| formula | space group | system | method | remark | result |
|---|---|---|---|---|---|
| amorphous Si9As4Te78Se9 | - | - | ML-r²SCAN+D3 | a learned potential made the glass | energy of formation per atom 0.06 eV/atom |
| cubic Dy$_2$O$_3$(110)/pyrite-type RuSe$_2$(100) stack | - | - | ML-r²SCAN+rVV10 with HSE06 band edges | 4f levels left out | ΔE$_v$ (film relative to the substrate) -1.27 eV |
| Ca2LuSbO6 | R-3 | (0001) surface | ML-r²SCAN | - | VBM depth below vacuum 4.41 eV |
| USmNaO$_5$ | P$\bar{4}$m2 | - | ML-HSE06, on the structure from r²SCAN | - | high-frequency dielectric constant 3.82 |